Estimates, from a fitted model

For each compound: ML-estimated formation enthalpy [eV/atom]; ML-estimated shear modulus [GPa]
CdTeBrCl -0.77, 10
Nb2.93Ge1.07 -0.30, 76
CeS₄ -1.36, 20
molybdenum trisulphide -0.64, 23
P₅Ge₃ -0.09, 33
Ba₂Zn₃Mo₆H₆O₂₆ -1.99, 25
Ho₄P₃ -1.54, 47
Nd2MoO6 -3.09, 48